Properties predicted by machine learning for materials that may not exist (not first-principles results)

Calculations on orthorhombic Cu2 La3 Sn7 (Cmmm, no. 65) with ML-r²SCAN yield a fraction of daylight transmitted by a 10-nm-thick film of 22 %.
Calculations on monoclinic Ac1 F7 Mg1 Sr1 (C2/c, no. 15) with ML-r²SCAN yield a maximum polar-mode LO frequency ω_LO of 532 1/cm.
Calculations on orthorhombic Fe7 Ga2 Sn14 W1 (Imm2, no. 44) with ML-r²SCAN yield an E_coh of 3.7 eV atom⁻¹.
Calculations on orthorhombic Cu3 Se2 Ta1 Te2 (Pmn21, no. 31) with ML-HSE06 yield a predicted direct band gap of 2.2 eV.
Calculations on orthorhombic As1 F7 Sn2 (Pnma, no. 62) with ML-r²SCAN+rVV10 yield a predicted minimum direct band gap with spin-orbit coupling of 4.6 eV.
With ML-r²SCAN+U, we obtain for orthorhombic Ca1 Fe1 O5 P1 (P212121, no. 19) a hole DOS mass m_dh of 7 m0.
Calculations on La2Ir3NiGe4 (P-4m2) with ML-r²SCAN yield a bulk modulus under hydrostatic loading of 147 GPa.
With ML-r²SCAN+rVV10 shifted to the HSE06 gap, we obtain for monoclinic H12 N2 Pd1 S2 Si8 (C2/c, no. 15) an optical absorption edge at 1 μm⁻¹ (direct transitions only) of 2.7 eV.
Calculations on tetragonal ordered KLiHf0.5Zr0.5F6 (I-4, no. 82) with ML-r²SCAN shifted to the HSE06 gap yield a long-wavelength index of refraction of 1.47.
Calculations on monoclinic Be3 Mg1 S6 Se18 Ta8 (C2/m, no. 12) with ML-r²SCAN+rVV10 yield an Im ε_inter at ħω = 1.5 eV of 4.7.
With ML-r²SCAN, we obtain for tetragonal Al1 Co2 Si5 (P42/m, no. 84) an E_coh of 4.7 eV atom⁻¹.
Calculations on LaAu2In (Fm-3m) with ML-r²SCAN yield an optical reflectivity R at 633 nm of 77 %.